Properties predicted by machine learning for materials that may not exist (not calculations)

1. NbSbTe4 in Cmc2_1, no. 36, (100) surface plane: ML-r²SCAN+rVV10 work function 4.75 eV
2. C16H12Cl2O4 in P-1, no. 2, (010) surface plane: ML-DFT-r2SCAN r2SCAN-calculated sulfur adsorption energy ΔE_S 0.47 eV
3. germane in C2/c, no. 15, (20-3) surface plane: ML-r²SCAN+rVV10 surface energy σ 0.07 J/m²
4. P63mc AlN(10-10) on P4mm BaTiO3(100): ML-r²SCAN+rVV10 (remark: this method failed a lab check) W_sep 2.23 J/m²
5. Sc3MgNi2 in R3, no. 146: ML-DFT-r2SCAN incompressibility 78 GPa
6. amorphous Al10P23C60N7 (at.%, ρ = 2.850 g/cm³): ML-DFT-r2SCAN (remark: a learned potential made the glass) static dielectric constant ε0 14.3
7. CsKBa5Sb8O26 in P4/mmm: ML-DFT-r2SCAN elastic shear modulus 70 GPa
8. Sr0.5Ca0.5Zr0.25Ti0.75O3–KTaxSb1−xO3 (x = 0.5) heterointerface, strained to KTa0.75Sb0.25O3 (001): an ML model of a dielectric-dependent hybrid with spin–orbit coupling (remark: this method failed a lab check) conduction band offset of KTa0.5Sb0.5O3 with respect to Sr0.5Ca0.5Zr0.25Ti0.75O3 0.60 eV
9. AgC3O3N2H3S in P2_1/c, no. 14, (001) surface plane: ML-DFT-r2SCAN VBM depth below vacuum 6.20 eV
10. monolayer PbI2 on Sn(101): ML-r²SCAN+rVV10 unrelaxed interfacial cleavage energy 0.22 J/m²
11. GaAlF6 in R-3, Mg on Ga's site: ML-r²SCAN with HSE06 band edges (remark: further charges may be stable) (0/1−) CTL above the VBM 3.06 eV
12. Nb2AgC in R3m, no. 160: ML-DFT-r2SCAN elastic shear modulus 75 GPa
13. MgI2(0001) [P-3m1] with a Sr2SnS4(100) [Ama2] overlayer: ML-r²SCAN+rVV10 (remark: this method failed a lab check) W_sep 0.22 J/m²
14. CoAsS(120) [Pca2_1]/MgO(100) [Fm-3m] heterostructure: ML-r²SCAN+rVV10 with HSE06 band edges valence band offset of CoAsS with respect to MgO 0.63 eV
15. amorphous W47Pb35Te18 oxide: ML-DFT-r2SCAN (remark: a learned potential made the glass) static dielectric constant ε0 18.3
16. carbon in P6_3/mmc, no. 194, single indium impurity atom: ML-r²SCAN+rVV10 enthalpy of dissolution of the solute from its elemental form 7.61 eV